Compound; Symmetry; Method; Remark; Predicted band gap [eV]
Ti5Na8O14; P-1; ML-DFT-HSE06; -; 5.1
MgNa2Si2S6; C2/m; ML-DD-r2SCANH with spin-orbit coupling; -; 4.9
PdCo5Se8; F-43m; ML-DFT-HSE06; -; 0.0
Zr2PaLi3S6; P-1; ML-DFT-HSE06; -; 0.0
Y15Ta16Sn20Pd5; Cmc21; ML-DD-r2SCANH with spin-orbit coupling; -; 0.4
ordered K0.75Na2.25AgF7; Cm; ML-DFT-HSE06; -; 1.5
ordered ZnTe0.2S0.8; I-4m2; ML-DD-RSH-CAM with spin-orbit coupling; -; 2.5
Ti2CuSe4; C2/m; ML-DFT-HSE06; -; 0.0
NiGaNb6F36; R3; ML-G0W0 with spin-orbit coupling; -; 5.0
InCa2LiGe2; Pnma; ML-DFT-HSE06; -; 0.2
K2Sr2Ca2U11O38; P21; ML-DFT-HSE06; -; 3.5
LiSmSe2O8; I4/mmm; ML-DFT-HSE06; 4f levels left out; 5.7